monoclinic CaCd$_{3}$Cu$_{2}$I$_{4}$Br$_{6}$ [C2/m, no. 12] / ML-hybrid DFT (HSE06) / ε$_{inf}$: 3.91
monoclinic CsCrP$_{2}$Se$_{3}$S$_{4}$ [C2, no. 5] / ML-r2SCAN+rVV10 / hole effective mass: 3.9 m0
cubic Ru$_{3}$B$_{7}$ [Im-3m, no. 229], (211) facet / ML-DFT-PBEsol / vacuum work function: 5.06 eV
monoclinic Na$_{2}$TlAs$_{2}$O$_{4}$F$_{6}$·2H$_{2}$O [P2$_{1}$/c, no. 14], (100) facet, from the bulk band edges / ML-DFT (r2SCAN) / ionization energy: 7.36 eV
amorphous Al$_{48}$Cu$_{35}$Si$_{17}$ (at.%) / ML-DFT (r2SCAN) (remark: a learned potential made the glass) / ΔE$_{f}$: -0.08 eV per atom
orthorhombic TiSi$_{5}$O$_{12}$ [Cmmm, no. 65] / ML-DFT (r2SCAN) / static ε$_{r}$: 15.4
monoclinic CuPtO$_{3}$ [C2/m, no. 12], $\mathrm{v_{O}}$, at the chemical potential limit most favorable to the defect / ML-r2SCAN with HSE06 band edges (remark: further charges may be stable) / defect formation enthalpy with the Fermi energy at midgap: 1.30 eV
tetragonal ThAl$_{4}$C$_{4}$ [I4/m, no. 87], (130) facet / ML-r2SCAN+rVV10 / ionization energy: 4.09 eV
amorphous Nb$_{95}$B$_{5}$ (at.%, mass density 2.987 g cm⁻³) / ML-r2SCAN+rVV10 (remark: a learned potential made the glass) / ΔE$_{f}$: 0.34 eV per atom
tetragonal ordered ZnTe$_{0.2}$Se$_{0.8}$ [I-4, no. 82], Te_Zn + Zn_Te antisite pair, charge: 0 / ML-DFT (r2SCAN) / defect formation energy E$_{form}$ of a closely spaced antisite pair: 5.57 eV
Tl(0001) on Sc2Si2O7(110) (thortveitite structure) / ML-r2SCAN+rVV10 (remark: this method failed a lab check) / interface separation energy: 0.38 J/m^2
monoclinic AgCd$_{2}$GaTe$_{4}$ [Cm, no. 8] / ML-r2SCAN+rVV10 / plasma frequency ω$_{p}$: 0.61 eV
triclinic BaAcScZrO$_{6}$ [P-1, no. 2] / ML-DFT (r2SCAN) / hole effective mass: 2.75 m0
monoclinic Bi$_{2}$SeS$_{2}$ [P2$_{1}$/m, no. 11] / ML-DFT (r2SCAN) / hole effective mass: 0.85 m0
triclinic Ca$_{4}$Nb$_{2}$O$_{9}$ [P1, no. 1], $\mathrm{Ni_{i}}$ / an ML model of the study of a defect (r2SCAN, against HSE06's band edges) (remark: further charges may be stable) / ΔE$_{f}$ of the defect at midgap under optimal growth conditions for its formation: 1.05 eV
Sr2Cr3InBi11SbPd10 [P1] / ML-hybrid DFT (HSE06) / estimated band gap: 0.00 eV